Learned estimates of DFT results for materials that may not exist:

ML-HSE06 predicts that Sr2Mn3O3S2 in No. 55 has a high-frequency dielectric constant ε∞ of 4.7.